Estimates from a network trained on simulations for materials that may not exist (not simulated directly):

With ML-r²SCAN, we obtain for MgScZn3AgRh2 (R-3m) a resistivity times mean free path along worst axis of 14.4 ×10⁻¹⁶ Ω m².